Learned estimates of DFT results (not calculations)

Compound, Symmetry, Method, Electron effective mass mn* (density of states) [m0]
Ra2YGaO5, P21/c, ML-DFT-r2SCAN, 0.35